Machine-learning estimates, not calculations

With ML-estimated r2SCAN+rVV10, we obtain for R-3m Sb2Te3(0001) on P63mc AlN(11-20) an interface separation energy of 0.48 J/m2.
Calculations on the copper diselenide (010) (Pnnm)/CaTi₂O₄(001) (Cmcm) interface with ML-estimated r2SCAN+rVV10 yield an interface separation energy of 1.54 J/m2.
With ML-estimated r2SCAN+rVV10, we obtain for dinickel boride (101) with a lanthanum(001) overlayer (remark: this method has passed no lab check, and failed one on pairs that react) a work of interfacial separation per unit area of 3.46 J/m2.
With ML-estimated r2SCAN+rVV10, we obtain for the zirconium digermanide (021) (Cmcm)/yttrium hexaboride (110) (Pm3̄m) interface an interface separation energy of 2.11 J/m2.
Calculations on the praseodymium scandate (100) (Pnma)/gadolinium tantalate (001) (P2/c) interface with ML-estimated r2SCAN+rVV10 yield an interface separation energy of 1.91 J/m2.
Calculations on the tantalum(110) (Im3̄m)/tantalum disulfide (0001) (P6₃/mmc) interface with ML-estimated r2SCAN+rVV10 yield an interface separation energy of 2.99 J/m2.
Calculations on the LiRhO₂(0001) (R3̄m)/scandium disilicate (110) (C2/m) interface with ML-estimated r2SCAN+rVV10 yield an interface separation energy of 0.85 J/m2.
Calculations on the platinum(100) (Fm3̄m)/tin(100) (I4₁/amd) interface with ML-estimated r2SCAN+rVV10 yield an interface separation energy of 3.7 J/m2.
With ML-estimated r2SCAN+rVV10, we obtain for the vanadium(100) (Im3̄m)/tin dioxide (100) (P4₂/mnm) interface (remark: this method failed a lab check: work of separation) an interface separation energy of 4.7 J/m2.
Calculations on P63/mmc BaNiO3(10-10) on P63/mmc K3As(0001) with ML-estimated r2SCAN+rVV10 yield an interface separation energy of 1.04 J/m2.
With ML-estimated r2SCAN+rVV10, we obtain for P63/mmc Er(0001) on I4/mmm Pr2O2Te(101) (remark: this method failed a lab check: work of separation) an interface separation energy of 1.35 J/m2.
Calculations on the Ta₃AlC₂(0001) (P6₃/mmc)/arsenic telluride (201) (C2/m) interface with ML-estimated r2SCAN+rVV10 (remark: this method failed a lab check: work of separation) yield an interface separation energy of 2.76 J/m2.
Calculations on the TiW(110) (Fd3̄m) [bcc (110)]/indium(001) (I4/mmm) interface with ML-estimated r2SCAN+rVV10 yield an interface separation energy of 2.69 J/m2.
Calculations on the TiRe(110) (Pm3̄m)/zirconia(111) (Fm3̄m) interface with ML-estimated r2SCAN+rVV10 (remark: this method failed a lab check: work of separation) yield an interface separation energy of 2.22 J/m2.
With ML-estimated r2SCAN+rVV10, we obtain for Fd-3m PrPt2(111) on P63/mmc BN(0001) (remark: this method failed a lab check: work of separation) an interface separation energy of 0.65 J/m2.
Calculations on the cobalt(101̄1) (P6₃/mmc)/RuAl₂(001) (Fddd) interface with ML-estimated r2SCAN+rVV10 (remark: this method failed a lab check: work of separation) yield an interface separation energy of 3.91 J/m2.